crystal & symmetry & case & theory & remark & result \\
\hline
Ba2SrZn4AgPt & P4/mmm & - & ML-r2SCAN & - & shear modulus 16.1 GPa \\
In0.75Ga0.25As0.5P0.5/ZnMgSe (Zn fraction 0.875) heterojunction, pseudomorphic on GaAs(001) & - & - & ML-HSE06 + SOC & this method failed a lab check & electron barrier from the first layer into the second 0.46 eV \\
interface between Co (0001) and matlockite-type BiOCl (001) & - & - & ML-r2SCAN+rVV10 with HSE06 band edges & - & electron barrier -0.11 eV \\
monolayer WS2 in contact with VN (100) & - & - & ML-r2SCAN+rVV10 with HSE06 band edges & this method failed a lab check & electron barrier 0.30 eV \\
Y6Zn2Ni3S5 & C2/m & (31-1) surface & ML-r2SCAN & - & surface energy 0.87 J/m² \\
Si5Sn2Ge3Se15 & R-3m & (11-20) surface, from the bulk band edges & ML-HSE06 & - & ionization potential 5.45 eV \\
tetragonal Cs2S2Se2W & P42, no. 77 & - & ML-HSE06 & - & estimated band gap 2.40 eV \\
melt-quenched amorphous S0.63Si0.22Ge0.1Te0.05 & - & - & ML-r2SCAN+rVV10 & a learned potential made the glass & formation energy -0.48 eV/atom \\
K3VO4 & P213 & - & ML-PBEsol+U & - & static dielectric constant 7.3 \\
Pb3Si2O7 & R-3c & O on Si's site & ML-DD-RSH-CAM & further charges may be stable & transition level above valence band (0/-1) 2.40 eV \\
rhombohedral RbLaO2 (10-14) covered by layered hexagonal MgMoN2 (0001) & - & - & ML-r2SCAN+rVV10 with HSE06 band edges & - & valence offset (film less substrate) 3.94 eV \\
tetragonal GaLi4Rh3S7Se & P-42m, no. 111 & - & ML-r2SCAN & - & hole mass 1.73 m_e \\